Estimates from a network trained on simulations for real and hypothetical materials:

an ML model of a learned potential predicts that non-crystalline Mg-Y-Ta-O (cation ratio Mg:Y:Ta = 53:37:10) has a density of 4.7 g/cc.

an ML model of a learned potential gives non-crystalline Ta-Al-Hf-O (cation ratio Ta:Al:Hf = 43:29:28) a density of 5.9 g/cc.

an ML model of a learned potential gives amorphous As35Si6Se45S14 a density of 3.7 g/cc.

an ML model of a learned potential gives non-crystalline Si-Sc-O (cation ratio Si:Sc = 56:44) a density of 2.8 g/cc.

an ML model of a learned potential gives non-crystalline Te3S7 a density of 3.5 g/cc.

an ML model of a learned potential gives amorphous Re38Si34Sr20Ti8 oxide a density of 4.0 g/cc.

an ML model of a learned potential gives non-crystalline arsenic-antimony-sulfur (14 at.% As, 7 at.% Sb and 79 at.% S) a density of 2.7 g/cc.

an ML model of a learned potential predicts that amorphous Sb22Ge23Si10Se45 has a density of 4.6 g/cc.

an ML model of a learned potential gives amorphous Si75Y25 oxide a density of 2.9 g/cc.

an ML model of a learned potential gives non-crystalline germanium-arsenic-selenium-sulfur (14 at.% Ge, 5 at.% As, 13 at.% Se and 68 at.% S) a density of 2.6 g/cc.

an ML model of a learned potential gives non-crystalline Al25.4Si12.1Y4.2O37.9N20.4 a density of 3.2 g/cc.

an ML model of a learned potential predicts that non-crystalline silicon-antimony-tellurium (12 at.% Si, 12 at.% Sb and 76 at.% Te) has a density of 5.4 g/cc.

an ML model of a learned potential gives non-crystalline yttrium-gallium-tellurium-selenium (37 at.% Y, 7 at.% Ga, 36 at.% Te and 20 at.% Se) a density of 5.0 g/cc.

an ML model of a learned potential predicts that non-crystalline germanium-arsenic-selenium (46 at.% Ge, 28 at.% As and 26 at.% Se) has a density of 4.8 g/cc.

an ML model of a learned potential predicts that amorphous Si24Ga10Te50Sb16 has a density of 4.8 g/cc.

an ML model of a learned potential gives amorphous As63Se31Te6 a density of 4.5 g/cc.

an ML model of a learned potential predicts that amorphous As89Al11 oxide has a density of 3.4 g/cc.

an ML model of a learned potential gives amorphous Sb21Te14Se65 a density of 5.1 g/cc.

an ML model of a learned potential gives non-crystalline Sr-Si-Ti-O (cation ratio Sr:Si:Ti = 57:35:8) a density of 3.8 g/cc.

an ML model of a learned potential gives non-crystalline Si-Al-Ta-O (cation ratio Si:Al:Ta = 59:34:7) a density of 2.7 g/cc.

an ML model of a learned potential gives non-crystalline Si-La-Ta-O (cation ratio Si:La:Ta = 53:37:10) a density of 4.5 g/cc.

an ML model of a learned potential gives amorphous S85Mg15 oxynitride with 30% N a density of 3.1 g/cc.

an ML model of a learned potential gives non-crystalline gallium-silicon-tellurium-selenium (9 at.% Ga, 12 at.% Si, 18 at.% Te and 61 at.% Se) a density of 4.2 g/cc.

an ML model of a learned potential gives amorphous Si72Y28 oxide a density of 3.0 g/cc.

an ML model of a learned potential gives non-crystalline Si20.7Ti14.4O54.5N10.4 a density of 3.0 g/cc.

an ML model of a learned potential gives amorphous Si27Sb6Te43Se24 a density of 4.1 g/cc.

an ML model of a learned potential predicts that non-crystalline Y-doped SiO2 (4 cation % Y) has a density of 2.3 g/cc.

an ML model of a learned potential gives non-crystalline arsenic-antimony-tellurium-sulfur (3 at.% As, 36 at.% Sb, 36 at.% Te and 25 at.% S) a density of 5.3 g/cc.

an ML model of a learned potential gives non-crystalline Ga36.4Y5O51.6N7 a density of 4.4 g/cc.

an ML model of a learned potential predicts that non-crystalline Al-Ta-Si-O (cation ratio Al:Ta:Si = 74:18:8) has a density of 4.1 g/cc.

an ML model of a learned potential gives non-crystalline Y-Al-Si-O (cation ratio Y:Al:Si = 56:29:15) a density of 4.2 g/cc.

an ML model of a learned potential predicts that amorphous Sb75Sr25 oxynitride with 8% N has a density of 4.8 g/cc.